ML-r²SCAN+rVV10 predicts that the monolayer SnSe2/TiS2 interface has a Wad (unrelaxed) of 0.24 J/m2. ML-r²SCAN+rVV10 predicts that the monolayer SnS/In(001) interface has a Wad (unrelaxed) of 0.47 J/m2. ML-r²SCAN+rVV10 gives the monolayer MoS2/Mo(111) interface a Wad (unrelaxed) of 2.12 J/m2. ML-r²SCAN+rVV10 gives the monolayer GaTe/Ga(010) interface a Wad (unrelaxed) of 0.41 J/m2. ML-r²SCAN+rVV10 predicts that monolayer α-In2Se3 (octahedral In down) on ZrSiS has a Wad (unrelaxed) of 0.33 J/m2. ML-r²SCAN+rVV10 gives the monolayer HfS2/Os(10-10) interface a Wad (unrelaxed) of 1.88 J/m2. ML-r²SCAN+rVV10 gives monolayer SnS2 on Al(100) a Wad (unrelaxed) of 7.55 J/m2. ML-r²SCAN+rVV10 predicts that the monolayer HfSe2/IrTe2 interface has a Wad (unrelaxed) of 0.28 J/m2.